# Neural-network predictions for known or invented materials

According to ML-r2SCAN+U, BiMnTiO5 (P-1) (at 300 K) has a median lifetime (heat carriers) of 11.5 ps.